Predictions of a model fitted to DFT for known or invented materials (not first-principles results).

Formula & Symmetry & System & Functional & Remark & Result \\
\hline
chromic oxide & No. 11 & (1 0 1) surface plane, from the bulk band edges & ML-r²SCAN+rVV10 & - & E$_{vac}$ − E$_{VBM}$ 5.92 eV \\
BaSn2O3 & I41/amd & (101) surface, from the bulk band edges & ML-HSE06 & - & E$_{vac}$ − E$_{VBM}$ 4.05 eV \\
interface between cadmium (0001) and magnesium orthosilicate (100) & - & - & ML-r²SCAN+rVV10 & this method failed a lab check & work of interfacial separation per unit area 0.69 J/m^2 \\
tetragonal AlGaAs$_{2}$ (100) [zincblende (110)]/cubic calcium selenide (100) heterojunction & - & - & ML-r²SCAN+rVV10 with HSE06 band edges & - & valence band offset E$_{v}$(AlGaAs$_{2}$) − E$_{v}$(CaSe) 0.80 eV \\
Mn$_{2}$AuLiSe$_{4}$ & No. 42 & - & ML-r²SCAN+rVV10 & - & plasma frequency 1.97 eV \\
ZrCa$_{3}$N$_{3}$ & No. 36 & - & ML-r²SCAN & - & high-frequency dielectric constant ε$_{∞}$ 8.5 \\
Ba0.5Pb0.5Hf0.25Ti0.75O3/LaAlO3 on SrTiO3(001) & - & - & an ML model of a dielectric-dependent hybrid + SOC & this method failed a lab check & valence band offset E$_{v}$(Ba$_{0.5}$Pb$_{0.5}$Hf$_{0.25}$Ti$_{0.75}$O$_{3}$) − E$_{v}$(LaAlO$_{3}$) 0.84 eV \\
interface of AlGaN (25% Al) with InAlN (18.75% In), strained to GaN (0001) & - & - & ML-HSE06 + SOC & this method failed a lab check & conduction band offset E$_{c}$(In$_{0.1875}$Al$_{0.8125}$N) − E$_{c}$(Al$_{0.25}$Ga$_{0.75}$N) 0.03 eV \\